Wherever a method is named below, the value is a machine-learned estimate of what it would give, not a calculation or measurement. Some random noise has been added.

The value we adopt for the ML-predicted r2SCAN meta-GGA bulk-to-interface segregation energy of Ga occupying one Si site sitting between the Pt<sub>2</sub>Si (ThH2 type) film and the Si(111) surface (remark: an idealized interface) is about -0.5 eV.
The interface segregation energy (referenced to the dopant inside the semiconductor, negative if the best interface site attracts it) for PdSi (MnP type) on SiGe(110) with a substitutional Zn atom at the interface (remark: an idealized interface), according to ML-predicted r2SCAN meta-GGA, is -1.3 eV.
ML-predicted r2SCAN meta-GGA puts the segregation energy for the a-Si<sub>0.9</sub>Ge<sub>0.1</sub>O<sub>2</sub>/Si(001) interface with the C interstitial (remark: an idealized interface; a learned potential made the glass) at -1.16 eV.
Density functional theory with ML-predicted r2SCAN meta-GGA puts the best-site segregation energy for Sb occupying one Si site at the Si(001) face beneath a layer of YGa<sub>6</sub> (remark: an idealized interface) at -1.0 eV.
Density functional theory with ML-predicted r2SCAN meta-GGA puts the interface segregation energy (referenced to the dopant inside the semiconductor, negative if the best interface site attracts it) for substitutional Se at the buried interface of Na-covered Ge(111) (remark: an idealized interface) at about -2.4 eV.
Here the interfacial segregation energy (energy at the preferred interface site, taking the semiconductor interior as zero) for interstitial Zn at an interface site in the TaGe<sub>2</sub> (CrSi2 type)/Si(110) stack (remark: an idealized interface) is given by ML-predicted r2SCAN meta-GGA as -2.1 eV.
For an extra B atom between lattice sites at the Si(001) face beneath a layer of Ti<sub>2</sub>In<sub>5</sub> (relaxed from COD 7222709) (remark: an idealized interface), we find the ML-predicted r2SCAN meta-GGA dopant segregation energy (best interface site relative to the semiconductor interior, negative if the interface is preferred) to be -3.89 eV.
Turning to an interstitial Fe atom at the buried interface of ScIn<sub>3</sub>-covered SiGe(001) (remark: an idealized interface), the ML-predicted r2SCAN meta-GGA solute segregation energy (energy with the dopant at its preferred interface site less that with it in the semiconductor) amounts to -2.2 eV.
For the segregation energy (final minus initial energy as the dopant leaves the semiconductor interior for the best interface site) for substitutional Zn at the interface of BaGe<sub>6</sub> on Si(110) (remark: an idealized interface), the ML-predicted r2SCAN meta-GGA value is -1.3 eV.
The entry for the As_Si substitutional defect at the buried interface of V<sub>3</sub>Ge-covered Si(111) (remark: an idealized interface) records the ML-predicted r2SCAN meta-GGA best-site segregation energy (interface minus semiconductor interior) as -0.5 eV.
The predicted energy of segregation (dopant at the optimal interface site minus dopant in the semiconductor) for a substitutional Si atom in the interfacial region of Cr (bcc)/Ge(001) (remark: an idealized interface), using ML-predicted r2SCAN meta-GGA, is -0.3 eV.
The ML-predicted r2SCAN meta-GGA bulk-to-interface segregation energy for W at an interstitial site at the junction of Ti<sub>5</sub>Sn<sub>3</sub> and Si(001) (remark: an idealized interface) is -4.13 eV.
Evaluating the minimum segregation energy (interface minus semiconductor interior, at the most favourable site) for a single Ge atom replacing Si at the buried interface of Hf<sub>5</sub>Ga<sub>3</sub> (relaxed from COD 1523286)-covered Si(001) (remark: an idealized interface) with ML-predicted r2SCAN meta-GGA gives about 0.0 eV.
Within the ML-predicted r2SCAN meta-GGA approximation, the segregation energy for the B_i defect at the boundary between SiGe(001) and a film of LaSi (FeB type) (remark: an idealized interface) takes the value -4.0 eV.
As for Cl at an interstitial site at the buried interface of TaPd<sub>3</sub>-covered Ge(001) (remark: an idealized interface), the interfacial segregation energy (energy at the preferred interface site, taking the semiconductor interior as zero) with ML-predicted r2SCAN meta-GGA comes out at -2.30 eV.
In the case of an extra Pt atom between lattice sites at the interface that Si(001) forms with HfGe<sub>2</sub> (remark: an idealized interface), the segregation energy (dopant energy at the best interface site minus that inside the semiconductor) from ML-predicted r2SCAN meta-GGA is about -2.0 eV.
Result for a substitutional Te atom in the interfacial region of NbCo<sub>2</sub>Ga (relaxed from COD 1524143)/Si(001) (remark: an idealized interface), ML-predicted r2SCAN meta-GGA level, segregation energy per dopant atom: -1.34 eV.
